{"compound": "largely disordered CdTc on amorphous ZrO2 with 2 O/nm² between them", "method": "ML-r²SCAN", "remark": "a learned potential made the glass; this method failed a lab check", "metal gate effective work function [eV]": 4.2}
{"compound": "CaTi on amorphous Al2O3", "method": "ML-r²SCAN", "remark": "a learned potential made the glass; this method failed a lab check", "metal gate effective work function [eV]": 3.3}
{"compound": "MgW/amorphous Al2O3", "method": "ML-r²SCAN", "remark": "a learned potential made the glass; this method failed a lab check", "metal gate effective work function [eV]": 3.4}
{"compound": "Ir3Mo/amorphous HfO2, with 2 interfacial O atoms per nm²", "method": "ML-r²SCAN", "remark": "a learned potential made the glass; this method failed a lab check", "metal gate effective work function [eV]": 4.8}